Predictions of a model fitted to DFT (not simulated directly).

Pt(100) [Fm-3m] deposited on BaTiO3(11-20) [R3m], coincidence cell 2
functional: ML-r²SCAN+rVV10
remark: this method failed a lab check
interface separation energy: 1.3 J m-2

MgScMn3TlF14 in P63mc
functional: ML-r²SCAN+U
conduction-band effective mass: 1.5 m₀

Ag2CdZn(103) surface in P4/mmm
functional: ML-r²SCAN+rVV10
work function: 4.4 eV

K4BaSr3Nd4O12 in P1
functional: ML-r2SCAN
ion-clamped dielectric constant (r²SCAN): 3.6